Provenance: each value below was estimated by a machine-learned model emulating the named method, and none was calculated or measured. Some random noise has been added.

The entry for interstitial Ag next to interstitial Ta in alpha-SnO (P4/nmm) records the estimated HSE06 E$_{bind}$ (neutral defects, positive means attraction) as about -0.1 eV.
Note on an overlayer of Mo(110) on polar orthorhombic hafnia-structured ZrO2(210) with F at a coverage of 3/4 ML at the buried interface (remark: this method failed a lab check: a work of adhesion's change between two substrates): relaxed separation energy per unit area with estimated r2SCAN+rVV10 is about 0.99 J/m².
In the case of the TiN(001)/polar orthorhombic hafnia-structured ZrO2(210) stack with 8.6e14 atoms/cm² of O between the layers (remark: this method failed a lab check: a work of adhesion's change between two substrates), the relaxed work of separation from estimated r2SCAN+rVV10 is about 1.1 J/m².
For a lithium–fluorine defect pair (Li_i–F_Ge) in zinc-blende SiGe (alloy with ordered site occupancy), the Eb for neutral pair from neutral constituents (positive means attraction) at the estimated HSE06 level of theory is 1.55 eV.
In estimated HSE06, the Eb for neutral pair from neutral constituents (energy cost of separating the pair) associated with Sc at an interstitial site complexed with a Co atom occupying a Si lattice site in zinc-blende Si₀.₅Ge₀.₅ (ordered alloy) is about 2.2 eV.
The estimated r2SCAN number for the segregation energy (negative when the best interface site is more stable than a site inside the semiconductor) of N on a host lattice site at the plane of contact between HfSi and SiGe(100) (remark: an idealized interface) is -3.88 eV.
